Machine-learning estimates, not calculations

When Ru(0001) on top of SrHBr(001) is calculated with ML-predicted r²SCAN+rVV10 (remark: this method failed a lab check: work of separation), the work of separation is 0.56 J/m².